Approximate values: calculated results with some random noise added.

As for Hf-site Al adjacent to O-site C in monoclinic HfZrO4 (HZO) (Pc, No. 7, ordered alloy phase) (remark: the host may rearrange around C_O(+4)), the binding energy for Al_{Hf}⁻ + C_{O}⁴⁺ -> (Al_{Hf}-C_{O})³⁺ (> 0 is attractive) with approximate PBE0 comes out at 2.84 eV.
For reference, the approximate r2SCAN highest saddle-point energy for solute jumps for V_{Si}-mediated Ga_{Si} diffusion in 4H-silicon carbide (q=-1, unpaired electrons: 2) is 4.18 eV.
For a system consisting of V_{Au}-mediated Pt_{Au} diffusion in fcc gold, the approximate r2SCAN activation energy of the diffusion coefficient is about 1.72 eV.
The predicted unrelaxed W_sep for monolayer SnS2 on RuAl(110) (remark: the sheet didn't stay whole), using approximate r²SCAN+rVV10, is 5.4 J/m^2.
For the migration energy along [0 0 1] for Be migration by the interstitial mechanism in ZrO2 (P21/c, monoclinic, charge +2), the approximate HSE06 value is 0.59 eV.
With exchange and correlation described by approximate r2SCAN, the ΔE_seg per defect for a Σ5 twist (100) grain boundary in Cu with O in hole 2 and S for its tight atom is about -0.2 eV.
When the WSe2/GaSe vdW heterojunction (remark: this method failed a lab check: barrier for holes) is treated with approximate r²SCAN+rVV10 with HSE06 band edges, the barrier height for holes going from GaSe to WSe2 is -1.1 eV.
Turning to interstitial F (F_{i}) diffusion in monoclinic hafnia (q=-1), the approximate HSE06 migration barrier in the (1 0 0) plane amounts to 1.99 eV.
Next is Ag migration by the vacancy mechanism in Mo (Im-3m, bcc, on Mo's site, paired with a vacancy of Mo), where approximate r2SCAN puts the formation energy of a vacancy at 2.97 eV.
Density functional theory with approximate r²SCAN (Ansatz, unrelaxed) puts the energy change on segregation from the bulk for the aluminum dopant replacing silicon at site 1 of atomic plane 2 (coordinated by 4 Si) at the interface between silicon and amorphous Ti0.33Si0.67, sample 2 at about -0.33 eV.
In the case of a Si-site vacancy in orthorhombic Si2N2O (disilicon dinitride oxide) (Cmc2_1, No. 36) (remark: the host may rearrange around v_Si(-2); v_Si can rearrange into a lower defect), the (0/2-) CTL below the CBM from approximate HSE06 is 4.37 eV.
